Rough figures, taken from calculations and perturbed at random

- wurtzite GaN, extra N atom between lattice sites paired with Mn substituting for Ga at nearest-neighbour distance: approximate HSE06 energy gain upon Mn_Ga(-1) + N_i(0) → Mn_Ga–N_i(-1) 1.15 eV
- monoclinic HfO2, complex of a lanthanum atom occupying a hafnium site and magnesium replacing a hafnium atom: approximate HSE06 (remark: the host may rearrange around La_Hf–Mg_Hf(0)) neutral binding energy 0.89 eV
- silicon, complex of a single F interstitial and an extra F atom between lattice sites at nearest-neighbour separation: approximate HSE06 binding energy (positive if they attract) (Fermi level at the conduction band's bottom) 0.37 eV
- 4H-SiC, fluorine atom occupying a carbon site next to a Ti_Si substitution: approximate HSE06 E_B (neutral) 1.82 eV
- sapphire (Al2O3), lanthanum in place of one aluminum atom next to a Cu_i interstitial: approximate HSE06 (remark: La_Al–Cu_i(+4) may not be converged) binding energy evaluated at the valence band's top -0.72 eV